Values estimated by a neural network (not first-principles results):

[ML-DFT (r2SCAN)] Ba3WO6 in P2_1/c, Ba/W site exchange, charge: 0: formation energy of a close antisite pair = 5.21 eV
[ML-DFT (r2SCAN)] Li3SrP2 in C2/m, P/Sr site exchange, charge: 0: formation energy of a close antisite pair = 5.19 eV
[ML-DFT (r2SCAN)] Y5Si3 in I4/mcm, Si/Y site exchange, charge: 0: formation energy of a close antisite pair = 3.98 eV
[ML-r2SCAN+rVV10] GdOF in P4/nmm, F/O site exchange, charge: 0: formation energy of a close antisite pair = 0.55 eV